Surrogate-model predictions

{"compound": "monoclinic HfO2", "system": "Co–Co complex (Co_i–Co_i)", "method": "surrogate DFT-HSE06", "remark": "shallow levels aren't counted", "(+4/+3) transition level above the valence band [eV]": 2.31}